Machine-learning estimates for real and hypothetical materials (not simulated directly).

1. TiTaSnC (P-6m2): ML-DFT (r2SCAN) direction-averaged coefficient of linear thermal expansion (CLTE) at 300 K 7.7 ppm/°C
2. Ti3LuN (Pm-3m): ML-DFT (r2SCAN) direction-averaged coefficient of linear thermal expansion (CLTE) at 300 K 6.5 ppm/°C